* Ag3Be3CaNaS10Sn2 [C2]: ML-r2SCAN+rVV10 mean electron mass 0.36 electron masses
* CsCl-type potassium bromide: ML-r2SCAN+rVV10 shear modulus 12.2 GPa
* Im-3m W(110) on P4/nmm TmOI(001): ML-r2SCAN+rVV10 (remark: this method failed a lab check) work of separation 0.46 J/m²
* amorphous Ge58Ir35Sc7 oxide: ML-r2SCAN+rVV10 (remark: a learned potential made the glass) formation energy -1.80 eV/atom